Properties predicted by machine learning for materials that may not exist:

Compound	Symmetry	System	Functional	Remark	Result
Sr$_6$LaNbPt$_4$(100) surface	#41	-	ML-r²SCAN+rVV10	-	electron work function 2.61 eV
Zr$_2$O$_2$SeS	#129	-	ML-r²SCAN+rVV10	-	bulk modulus K 162 GPa
Ca$_8$Sm$_2$YSb$_{10}$Au$_5$	#122	temperature: 300	ML-r²SCAN	-	Tr(κ$_L$)/3 of the isotopically pure material at room temperature (BTE, r2SCAN functional) 0.95 W/(m K)
Sr$_2$LaSbO$_6$(102) surface	#2	from the bulk band edges	ML-r²SCAN	-	VBM depth below vacuum 5.49 eV
amorphous 76.5SiO$_2$·15.4La$_2$O$_3$·4.9Y$_2$O$_3$·3.1Sc$_2$O$_3$	-	-	ML-r²SCAN	a learned potential made the glass	predicted E$_g$ including tail states 4.55 eV
Zr$_3$B$_2$N$_2$	#160	zirconium–boron anti-site defect pair, charge: 0	ML-r²SCAN	-	formation energy of a pair of neighbouring anti-site defects 8.59 eV
palladium dioxide (PdO$_2$)	#164	300 K	ML-r²SCAN+rVV10	-	phonon thermal conductivity of the isotopically pure crystal 172 W/(m K)
Mn$_3$Ta$_2$O$_8$	#15	-	ML-r²SCAN+rVV10	-	bulk modulus K 127 GPa